Estimates, from a fitted model

ML-estimated incompressibility [GPa]
ErPO3, 110
Y2Ru3O9, 200
Li4TiS4O8, 44
Ca1.21Mg0.987Fe0.01Mn0.002C1.791O6, 100
Ta0.9Br0.1, 170
Be4Cu, 130
Yb3Sc2Au, 39
CaHfF6, 45